Estimates, from a fitted model

Columns: ML-estimated volume per atom [Å³]; ML-estimated formation enthalpy [eV/atom]; ML-estimated Debye temperature [kelvin]
Ca0.9Cd0.1O = 13.82 -3.09 580
Rb2H2PtC4N4Se = 18.50 -0.16 170
Ca3CrO6Rh = 11.73 -2.60 510
Eu3I9MnRb = 41.8 -1.64 120
TaAl2Cd2In2N7 = 13.43 -0.68 420
KNbS5 = 24.2 -0.90 220
Ca2O10PbSi2W = 13.19 -2.79 390
BaCoF6Rb = 16.20 -3.04 250